AlN/Zn$_{0.8125}$Cd$_{0.1875}$O interface on ZnO(10−10)
functional: ML-HSE06 with spin–orbit coupling
remark: this method failed a lab check
CBO (Cd$_{0.1875}$Zn$_{0.8125}$O relative to AlN): -1.58 eV

KAcS2 in I222, F on S's site, in the growth that favours it most
functional: ML-r²SCAN+rVV10 with HSE06 band edges
remark: further charges may be stable
formation energy for E$_{F}$ in the middle of the band gap: -0.22 eV

BaCO$_{3}$ in Pnma, orthorhombic, I-on-O substitution, under the most favorable growth conditions for the defect
functional: ML-r²SCAN with HSE06 band edges
remark: further charges may be stable
formation energy for E$_{F}$ in the middle of the band gap: 3.36 eV

(21-31) InTi$_{2}$P$_{3}$O$_{12}$ surface in R-3c, rhombohedral
functional: ML-r²SCAN+U+rVV10
surface energy σ: 0.98 J m-2

fcc Ge, isolated P solute atom
functional: ML-r2SCAN meta-GGA
ΔH$_{sol}$ (elemental solute reference): 0.30 eV

Fe12CuTeAsSe16 in Pmc21
functional: ML-r²SCAN+rVV10
conduction-band effective mass: 3.6 m0

TiO$_{2}$ in Pbca, orthorhombic, Ta-on-Ti substitution, under the most favorable growth conditions for the defect
functional: ML-r²SCAN with HSE06 band edges
remark: further charges may be stable
formation energy for E$_{F}$ in the middle of the band gap: -1.38 eV

Na13Mg2 in P-1, (010) surface
functional: ML-r²SCAN+rVV10
workfunction: 2.84 eV

Na2ZrMo3O12 in C2/c
functional: ML-r2SCAN meta-GGA
conduction-band effective mass: 4.0 m0

UFrSbO$_{6}$ in Imma, orthorhombic
functional: ML-r2SCAN meta-GGA
conduction-band effective mass: 19.2 m0

TlIn8Al7P16 in I-42m
functional: ML-HSE06 hybrid DFT
estimated energy gap: 2.09 eV

Al$_{0.25}$In$_{0.75}$P/In$_{0.75}$Ga$_{0.25}$As$_{0.25}$P$_{0.75}$ interface on InP(001)
functional: ML-HSE06 with spin–orbit coupling
remark: this method failed a lab check
VBO (In$_{0.75}$Al$_{0.25}$P relative to In$_{0.75}$Ga$_{0.25}$As$_{0.25}$P$_{0.75}$): -0.22 eV

I4/mmm SnF4(001) on P6/mmm BaAg5(10-10)
functional: ML-r²SCAN+rVV10
remark: this method failed a lab check
W$_{sep}$: 1.89 J m-2

GaKGe in Fdd2, orthorhombic
functional: ML-r²SCAN+rVV10
estimated energy gap: 0.36 eV

YZn on AlSb(110)
functional: ML-r2SCAN meta-GGA
areal energy density of the interface: -0.46 J m-2

YCo$_{3}$–ZnO(000-1) interface
functional: ML-r²SCAN with HSE06 band edges
remark: this method failed a lab check
electron Schottky barrier: -0.04 eV

IrGaCaO$_{6}$ in P-31c, trigonal
functional: ML-r2SCAN meta-GGA
electrical resistivity at 300 K: 120 micro-ohm cm

Na$_{2}$Rb$_{3}$SiAs$_{3}$ in Cmce, orthorhombic
functional: ML-r²SCAN+rVV10
hole mass: 2.25 m0

Ba15CdO4Cl24 in Cm
functional: ML-r2SCAN meta-GGA
estimated energy gap: 4.37 eV

Zr6TiPtO16 in R3m
functional: ML-GGA-PBEsol
ε$_{s}$: 32.3

(210) Al$_{15}$Be$_{7}$Sc$_{4}$Ge$_{7}$N$_{33}$ surface in Pc, monoclinic
functional: an ML model of the study of adsorption in HSE06 (starting from r²SCAN+rVV10's structures)
DFT-HSE06 adsorption energy of atomic oxygen: 0.71 eV

Ga$_{5}$MgTe$_{2}$S$_{5}$ in C2/m, monoclinic, S on the Ga site
functional: ML-HSE06 hybrid DFT
remark: further charges may be stable
(+/0) level relative to the valence band maximum: 0.55 eV

Bi$_{3}$AsTe$_{3}$S$_{3}$ in Pmmn, orthorhombic, neutral Te-site vacancy, Te-rich
functional: ML-r2SCAN meta-GGA
E$_{form}$: 0.83 eV

Sn2Te5 in C2/m, interstitial H
functional: an ML model of the study of a defect (r²SCAN+rVV10, against HSE06's band edges)
remark: further charges may be stable
mid-gap defect formation energy in the most favourable chemical-potential limit: 1.35 eV